{"compound": "Cs2AgNbS4", "space_group": "P21", "method": "ML-r²SCAN", "electronic contribution to the dielectric constant from r2SCAN": 3.93}
{"compound": "IrAsSe", "space_group": "R3m", "system": "temperature: 300", "method": "ML-r²SCAN+D4", "r2SCAN-BTE orientationally averaged lattice thermal conductivity at 300 K in the isotopically pure limit [W/m·K]": 36}
{"compound": "non-crystalline Sc–Si–O–N (19.3 at.% Sc, 17.8 at.% Si, 59 at.% O and 3.8 at.% N)", "method": "ML-HSE", "remark": "a learned potential made the glass", "estimated electronic band gap taking tail states into account [eV]": 4.88}
{"compound": "MgS/Al0.8125Ga0.1875As0.6875Sb0.3125 heterojunction on GaAs(001)", "method": "ML-HSE06 with spin–orbit coupling", "remark": "this method failed a lab check", "band offset VBM(MgS) − VBM(Al0.8125Ga0.1875As0.6875Sb0.3125) [eV]": -2.49}
{"compound": "amorphous In66Ti20Ga14 oxide", "method": "ML-r²SCAN", "remark": "a learned potential made the glass", "static dielectric constant": 17.7}
{"compound": "non-crystalline Zr–Ca–O (23.7 at.% Zr, 14.5 at.% Ca and 61.8 at.% O)", "method": "ML-r²SCAN+rVV10", "remark": "a learned potential made the glass", "formation energy E_f [eV/atom]": -3.54}
{"compound": "GaP0.0625Sb0.9375/InAs on InAs(110)", "method": "ML-HSE06 with spin–orbit coupling", "remark": "this method failed a lab check", "band offset VBM(GaP0.0625Sb0.9375) − VBM(InAs) [eV]": 0.58}
{"compound": "(100)-oriented Al3Cr3CdSnO11 surface", "space_group": "P21/c", "method": "ML-r²SCAN", "IP [eV]": 4.69}
{"compound": "HfO2 (hafnium oxide)", "space_group": "P42/nmc", "system": "(103) face", "method": "ML-r²SCAN+rVV10", "specific surface energy [J m-2]": 1.67}
{"compound": "(021)-oriented ScPdAg surface", "space_group": "Cmcm", "method": "ML-r²SCAN", "vacuum work function [eV]": 3.58}
{"compound": "Si3Bi3SbSe6S9", "space_group": "P-1", "method": "ML-HSE", "estimated energy band gap [eV]": 2.03}
{"compound": "(01-15)-oriented Y3Pd8Au surface", "space_group": "R3m", "method": "ML-RPBE", "RPBE adsorption energy of O [eV]": -0.65}
{"compound": "Ru3Sr on amorphous HfSiO4 with 7 O/nm² between them", "method": "ML-r²SCAN", "remark": "a learned potential made the glass; this method failed a lab check", "metal gate effective work function [eV]": 3.86}
{"compound": "(001)-oriented ThNiGe surface", "space_group": "P4/nmm", "method": "ML-RPBE", "RPBE adsorption energy of S [eV]": -2.31}
{"compound": "(10-10)-oriented La3AuSnS7 surface", "space_group": "P63", "method": "ML-r²SCAN", "IP [eV]": 5.77}
{"compound": "La6Ga3Fe6Ni3B14O46", "space_group": "P63mc", "method": "ML-r²SCAN+U+rVV10", "electron band mass [m_e]": 23.6}
{"compound": "monolayer Bi2Se3 on IrO2(110)", "method": "ML-r²SCAN+rVV10 with HSE06 band edges", "remark": "this method failed a lab check", "electron barrier height [eV]": -0.23}
{"compound": "(21-30)-oriented Sc2O2Se surface", "space_group": "P63/mmc", "method": "ML-r²SCAN+rVV10", "specific surface energy [J m-2]": 1.16}
{"compound": "SrAgMn4", "space_group": "Cmcm", "method": "ML-r²SCAN", "K_0 [GPa]": 49.5}
{"compound": "Na7Cr8Cl31", "space_group": "Ibam", "method": "ML-r²SCAN+U+rVV10", "electron band mass [m_e]": 11.1}
{"compound": "Tl2TcI6", "space_group": "P212121", "method": "ML-r²SCAN+rVV10", "electron band mass [m_e]": 2.9}
{"compound": "Cs3RbAu4", "space_group": "C2", "method": "ML-r²SCAN", "m_h* [m_e]": 0.40}
{"compound": "CrSi3/a-ZrO2", "method": "ML-r²SCAN", "remark": "a learned potential made the glass; this method failed a lab check", "metal gate effective work function [eV]": 3.92}
{"compound": "I-42d CuBSe2(110)/R3m Sb2TeSe2(0001) interface", "method": "ML-r²SCAN+rVV10", "remark": "this method failed a lab check", "ideal work of separation [J m-2]": 0.25}